Estimates from a network trained on simulations for materials that may not exist (not simulated directly)

## TiZnCa₂O₆ (P312)
ML-r²SCAN+U and HSE06 results
largest longitudinal e: 0.97 C/m²